Machine-learning estimates (not calculations):

amorphous In0.51Se0.32Si0.17; ML-r2SCAN+rVV10 (remark: a learned potential made the glass); formation energy per atom (E_form) -0.3 eV per atom
CaZnBe2F8(100) slab in I-4; ML-DFT (r2SCAN); γ_surf 0.5 J/m^2